Predictions of a model fitted to DFT for possibly hypothetical materials

## B8 Ba2 Cl1 O21 Sc5 (Cm, #8)
ML-r²SCAN results
shear modulus: 46.4 GPa

## Ba2 Cl1 O3 Sc1 (P4/nmm, #129)
ML-r²SCAN results
shear modulus: 37.7 GPa